{"compound": "As–Se glass (8 at.% As and 92 at.% Se)", "method": "an ML model of a learned potential", "density [g/cm³]": 4.1}